Estimates, from a fitted model

# ML-estimated Debye temperature [K]; ML-estimated bulk modulus K [GPa]
HgTa2O6 is 345 174
H5INSi6 is 253 16.3
Sr0.094Yb0.846Fe4Sb12.07 is 286 90
ZnTe0.1Se0.9 is 270 64
CaSi3Au (I4mm) is 382 97
HgV4Si3 is 488 157
ClFeTb is 246 52
CsGa0.2Al0.8P3H5O12 is 364 28.2